Learned estimates of DFT results for materials that may not exist (not simulated directly):

Dilute-limit Cu incorporation in titanium (Ti) (space group No. 194) was studied in ML-DFT-r2SCAN, where its solution energy relative to the elemental solute equals 0.38 eV.

Within ML-r2SCAN+rVV10, the La₃Se₄(001) surface (space group No. 12) is found to have an electron work function of 3.62 eV.

Within ML-DFT-r2SCAN, a Sn₄As₃ contact to 4H-SiC(0001̄) is found to have an areal energy density of the interface of 1.55 J m⁻².

Sr2MgAu2 (space group Immm) was studied in ML-DFT-r2SCAN, where its formation energy from the elements equals -0.66 eV/atom.

a CoSi₂(111)/ZrMo₂O₈(001) stack was studied in ML-r2SCAN+rVV10 with HSE06 band edges (remark: this method failed a lab check), where its Schottky barrier height for electrons equals 0.44 eV.

β-Al1.5In0.5O3/β-Al1.25Ga0.75O3 on β-Ga2O3(−201) was studied in an ML model of a dielectric-dependent hybrid+SOC (remark: this method failed a lab check), where its conduction band discontinuity ΔEc (positive if higher in β-Al₁.₂₅Ga₀.₇₅O₃) equals 0.02 eV.

Within ML-DFT-r2SCAN, PdSb2 on ZnTe(110) is found to have an areal energy density of the interface of 0.87 J m⁻².

Within ML-DFT-r2SCAN, MgCu2Ga (space group P63/mmc) is found to have a bulk modulus K of 97 GPa.